Estimated by a model fitted to DFT

Compound; Functional; Remark; Work of separation [J/m²]
hexagonal MgTe(10-10)/hexagonal CdS(11-20) interface; estimated r2SCAN+rVV10; -; 0.54
Pm-3m RuAl(110) on Fm-3m PbSe(110); estimated r2SCAN+rVV10; this method failed a lab check: work of separation; 2.03